# ML estimates for real and hypothetical materials

compound	method	remark	ideal work of separation (W_sep) [J/m2]
Fm-3m BaF2(111) on Pnma SrZnO2(101)	ML-r2SCAN+rVV10	this method failed a lab check	0.67